These calculated values have been blurred a little, so none is exact

alpha-quartz silica, interstitial fluorine complexed with a zirconium-on-silicon substitution
functional: approximate HSE06
remark: Zr_Si–F_i can rearrange into a lower defect; F_i can rearrange into a lower defect
binding energy (positive if they attract) (Fermi level at the conduction band's bottom): 0.62 eV

MgO (space group Fm-3m), N on O's site next to Sc on Mg's site
functional: approximate HSE06
binding energy (positive if they attract) (between neutral defects): 4.28 eV

2H-molybdenum disulfide, fluorine-on-sulfur substitution complexed with a carbon-on-sulfur substitution
functional: approximate HSE06
binding energy (positive if they attract) (Fermi level at mid-gap): 1.18 eV

monoclinic HfO2 (space group P21/c), Nb on Hf's site next to interstitial F
functional: approximate HSE06
remark: Nb_Hf–F_i can rearrange into a lower defect; F_i can rearrange into a lower defect
binding energy (positive if they attract) (Nb_Hf(+1) + F_i(-1) → Nb_Hf–F_i(0)): 0.33 eV

gallium arsenide, silicon-on-arsenic substitution complexed with a boron-on-gallium substitution
functional: approximate HSE06
remark: B_Ga–Si_As(-1) can rearrange into a lower defect
binding energy (positive if they attract) (B_Ga(0) + Si_As(-1) → B_Ga–Si_As(-1)): 0.09 eV

gallium antimonide, missing antimony atom complexed with a beryllium-on-gallium substitution
functional: approximate HSE06
remark: the host may rearrange around Be_Ga–v_Sb(-2); v_Sb(-1) can rearrange into a lower defect; v_Sb can rearrange into a lower defect
binding energy (positive if they attract) (Fermi level at the conduction band's bottom): 0.07 eV

aluminum nitride, zirconium-on-aluminum substitution complexed with a sulfur-on-nitrogen substitution
functional: approximate HSE06
binding energy (positive if they attract) (S_N(0) + Zr_Al(-1) → S_N–Zr_Al(-1)): 0.95 eV

sinoite (disilicon dinitride oxide), phosphorus-on-silicon substitution complexed with a carbon-on-nitrogen substitution
functional: approximate HSE06
binding energy (positive if they attract) (Fermi level at the valence band's top): 0.35 eV

wurtzite GaN (space group P63mc), Li on Ga's site next to interstitial F
functional: approximate HSE06
remark: Li_Ga–F_i can rearrange into a lower defect; F_i can rearrange into a lower defect
binding energy (positive if they attract) (Li_Ga(-1) + F_i(0) → Li_Ga–F_i(-1)): 1.74 eV

alpha-alumina (space group R-3c, No. 167), nitrogen-on-oxygen substitution complexed with a fluorine-on-oxygen substitution
functional: approximate HSE06
remark: F_O–N_O(+4) may not be converged; the host may rearrange around F_O–N_O(+4)
binding energy (positive if they attract) (F_O(+1) + N_O(+3) → F_O–N_O(+4)): -1 eV

2H-tungsten diselenide (space group P63/mmc, No. 194), missing tungsten atom complexed with a phosphorus-on-selenium substitution
functional: approximate HSE06
remark: P_Se–v_W(-3) may not be converged; P_Se–v_W can rearrange into a lower defect
binding energy (positive if they attract) (Fermi level at the conduction band's bottom): -0.6 eV

h-BN (space group P63/mmc), C on N's site next to Si on B's site
functional: approximate HSE06
binding energy (positive if they attract) (between neutral defects): 2.5 eV